Q: What does ML-r2SCAN+rVV10 give for a-MoCoSiC (atomic ratio Mo:Co:Si:C = 19:17:5:59, ρ = 3.399 g/cm³) (remark: a learned potential made the glass)?
A: The Young modulus is 510 GPa.

Q: What does ML-r2SCAN+rVV10 with HSE06 band edges give for a film of tetragonal TaP (001) on cubic Li3Sb (100) (remark: this method failed a lab check)?
A: The ΦBn is 0.29 eV.

Task: estimate the ML-r2SCAN with HSE06 band edges result for S vacancy in CuCd2SiS4 (I-42m) (remark: further charges may be stable).
Answer: ε(0/-) − Ev 1.45 eV

Task: estimate the ML-r2SCAN+rVV10 result for a-Y–B–Al–O–N (23 at.% Y, 12.4 at.% B, 10.6 at.% Al, 24.3 at.% O and 29.7 at.% N) (remark: a learned potential made the glass).
Answer: ρ 4.19 g/cc

Task: estimate the ML-r2SCAN result for the (10-1) face of Ba2CuGa (P21/m).
Answer: work function φ 1.99 eV

Q: What does ML-r2SCAN+rVV10 give for a-Ge17.7Zr7.7Nb6.8O67.8 (remark: a learned potential made the glass)?
A: The ρ is 4.29 g/cc.

Q: What does ML-r2SCAN+rVV10 give for orthorhombic perovskite-structured LaScO3 (001) with a Zr (0001) overlayer (remark: this method failed a lab check)?
A: The interfacial work of separation is 2.17 J/m^2.

Q: What does ML-PBEsol+U give for Ni2ScSbO6 (R3)?
A: The ion-clamped dielectric constant is 4.81.